# A fitted model's guesses for possibly hypothetical materials (not calculations)

ML-r²SCAN+U predicts that Mn$_{3}$Tc$_{6}$Bi$_{3}$O$_{25}$ (I-4m2) (remark: without LO-TO splitting) has a highest optical phonon frequency at Γ of 854 1/cm.
ML-r²SCAN+rVV10 predicts that AgGeTeAuSeS (P4$_{2}$/n) (remark: without LO-TO splitting) has a highest optical phonon frequency at Γ of 351 1/cm.
ML-r2SCAN gives Na$_{2}$Ti$_{6}$O$_{13}$ (C2/m) (remark: without LO-TO splitting) a highest optical phonon frequency at Γ of 933 1/cm.
ML-r2SCAN predicts that Y3NS3 (Pnma) (remark: without LO-TO splitting) has a highest optical phonon frequency at Γ of 611 1/cm.
ML-r2SCAN predicts that Ca$_{3}$MoO$_{6}$ (Pa-3) (remark: without LO-TO splitting) has a highest optical phonon frequency at Γ of 788 1/cm.
ML-r2SCAN gives Lu(OH)3 (P63/m) (remark: without LO-TO splitting) a highest optical phonon frequency at Γ of 3775 1/cm.
ML-r2SCAN predicts that Cs$_{2}$SiF$_{6}$ (Fm-3m) (remark: without LO-TO splitting) has a highest optical phonon frequency at Γ of 723 1/cm.
ML-r²SCAN+rVV10 gives C$_{13}$H$_{8}$CuN$_{7}$S (P2$_{1}$/m) (remark: without LO-TO splitting) a highest optical phonon frequency at Γ of 3261 1/cm.
ML-r2SCAN predicts that Ca$_{5}$Al$_{6}$Pt$_{6}$ (P6$_{3}$mc) (remark: without LO-TO splitting) has a highest optical phonon frequency at Γ of 359 1/cm.
ML-r2SCAN gives Rb2CrF6 (I4/mmm) (remark: without LO-TO splitting) a highest optical phonon frequency at Γ of 638 1/cm.
ML-HSEsol predicts that Zn3Ga2B3P3Se8 (Cmmm) (remark: without LO-TO splitting) has a highest optical phonon frequency at Γ of 1075 1/cm.
ML-r²SCAN+rVV10 gives Ag2CdGeTe2S2 (C2) (remark: without LO-TO splitting) a highest optical phonon frequency at Γ of 353 1/cm.
ML-PBEsol+U gives KCrP$_{2}$O$_{5}$S$_{2}$ (C2) (remark: without LO-TO splitting) a highest optical phonon frequency at Γ of 1203 1/cm.
ML-r²SCAN+rVV10 gives CsRbTe$_{5}$ (P2$_{1}$) (remark: without LO-TO splitting) a highest optical phonon frequency at Γ of 174 1/cm.
ML-r2SCAN gives BaNiP (P6$_{3}$/mmc) (remark: without LO-TO splitting) a highest optical phonon frequency at Γ of 311 1/cm.
ML-r2SCAN predicts that V2CdSiO4 (I-42m) (remark: without LO-TO splitting) has a highest optical phonon frequency at Γ of 828 1/cm.
ML-r2SCAN predicts that Rb2B12H12 (Fm-3) (remark: without LO-TO splitting) has a highest optical phonon frequency at Γ of 2646 1/cm.
ML-r2SCAN predicts that Hf$_{2}$ZnSiGeO$_{9}$ (P-1) (remark: without LO-TO splitting) has a highest optical phonon frequency at Γ of 933 1/cm.
ML-r²SCAN+rVV10 gives Zn$_{2}$OSe (I-42d) (remark: without LO-TO splitting) a highest optical phonon frequency at Γ of 470 1/cm.
ML-r²SCAN+rVV10 predicts that K$_{2}$SbCl$_{3}$F$_{2}$ (P2$_{1}$/c) (remark: without LO-TO splitting) has a highest optical phonon frequency at Γ of 454 1/cm.
ML-r²SCAN+rVV10 gives MgIn$_{2}$GeAs$_{4}$ (P2$_{1}$) (remark: without LO-TO splitting) a highest optical phonon frequency at Γ of 305 1/cm.
ML-r2SCAN predicts that Ga$_{16}$Sn$_{7}$ReO$_{32}$ (Cm) (remark: without LO-TO splitting) has a highest optical phonon frequency at Γ of 796 1/cm.
ML-r²SCAN+rVV10 gives InPaSeS3 (P1) (remark: without LO-TO splitting) a highest optical phonon frequency at Γ of 341 1/cm.
ML-r²SCAN+U gives YWO$_{4}$ (Cmmm) (remark: without LO-TO splitting) a highest optical phonon frequency at Γ of 823 1/cm.